Neural-network predictions for real and hypothetical materials (not simulated directly)

Calculations on an orthorhombic HfTe₅ (010)/cubic CaS (100) stack with ML-r2SCAN+rVV10 with HSE06 band edges (remark: this method failed a lab check) yield a Schottky barrier to the conduction band of 2.44 eV. Calculations on Al on Ge's site in MgGeSb2 (space group I-42d) with an ML model of the study of a defect (r2SCAN, against HSE06's band edges) (remark: further charges may be stable) yield a defect formation energy for a midgap Fermi level, minimized over the allowed atomic chemical potentials of 0.04 eV.